Learned estimates of DFT results for known or invented materials

Calculations on the trigonal LaMo(PO₄)₂ (0001) surface [P3̄m1] with ML-r2SCAN yield an ionisation energy of 3.64 eV.
Calculations on the (101) surface of Li4HfMo4O16 [I41/a] with ML-r2SCAN yield an ionisation energy of 7.67 eV.
With ML-r2SCAN, we obtain for the orthorhombic HSQ (110) surface [Ccc2] an ionisation energy of 7.85 eV.
Calculations on the orthorhombic ytterbium orthophosphate (211) surface [Pnma] with ML-r2SCAN yield an ionisation energy of 7.24 eV.